Values estimated by a neural network for possibly hypothetical materials (not calculations):

With ML-HSE06 + spin-orbit coupling, we obtain for a MgS$_{0.125}$Se$_{0.875}$/AlAs$_{0.375}$Sb$_{0.625}$ heterostructure, (001) orientation, at the in-plane lattice constant of GaAs (remark: this method failed a lab check) a barrier height for holes going from MgS$_{0.125}$Se$_{0.875}$ to AlAs$_{0.375}$Sb$_{0.625}$ of -2.33 eV.
Calculations on an AlP/Al$_{0.0625}$Ga$_{0.9375}$As$_{0.25}$P$_{0.75}$ heterostructure, (110) orientation, at the in-plane lattice constant of AlAs$_{0.5}$P$_{0.5}$ with ML-HSE06 + spin-orbit coupling (remark: this method failed a lab check) yield a barrier height for holes going from AlP to Al$_{0.0625}$Ga$_{0.9375}$As$_{0.25}$P$_{0.75}$ of -0.68 eV.
Calculations on an InAs$_{0.625}$P$_{0.375}$/ZnSe heterostructure, (110) orientation, at the in-plane lattice constant of GaAs with ML-HSE06 + spin-orbit coupling (remark: this method failed a lab check) yield a barrier height for holes going from InAs$_{0.625}$P$_{0.375}$ to ZnSe of 1.15 eV.
Calculations on an InAs/Zn$_{0.6875}$Mg$_{0.3125}$Te heterostructure, (001) orientation, at the in-plane lattice constant of MgS$_{0.3125}$Te$_{0.6875}$ with ML-HSE06 + spin-orbit coupling (remark: this method failed a lab check) yield a barrier height for holes going from InAs to Zn$_{0.6875}$Mg$_{0.3125}$Te of 0.36 eV.